Estimated by a model fitted to DFT

According to surrogate HSE06, interstitial La atoms carrying total charge +3 in garnet Y3Al5O12 has a migration enthalpy of 1.51 eV.

At the surrogate r2SCAN level, In interstitial in charge state +3 in cuprite Cu2O shows a rate-limiting migration barrier of 0.59 eV.